Estimated by a model fitted to DFT

| formula | method | remark | work of separation [J/m²] |
|---|---|---|---|
| Ag(001) on a BaO-terminated BaSnO3(001) (cubic perovskite type) substrate | ML-estimated r2SCAN+rVV10 | this method failed a lab check: a work of adhesion's change between two substrates | 0.63 |
| cubic TiN(100) grown on hexagonal KSnAs(10-10) | ML-estimated r2SCAN+rVV10 | this method failed a lab check: work of separation | 0.67 |